Surrogate-model predictions

crystal, method, interfacial work of separation [J m⁻²]
I4/mcm Ta5Si3(211) on Fm-3m AcH2(111), estimated r2SCAN+rVV10, 2